Machine-learning estimates, not calculations

surrogate r2SCAN gives Ge(i) in charge state +2 in monoclinic ZrO2 an energy barrier for diffusion (excluding formation) of 2.87 eV.
surrogate HSE06 gives Sb_i carrying total charge +3 in anatase TiO2 an activation energy for migration of 1.48 eV.
estimated r2SCAN gives interstitially diffusing Fe carrying total charge +1 in 4H-SiC a long-range migration barrier of 2.35 eV.
ML-estimated r2SCAN predicts that the 0 state of Ti(Zn) diffusing via V(Zn) in ZnSe (zinc-blende) has a migration barrier of 1.55 eV.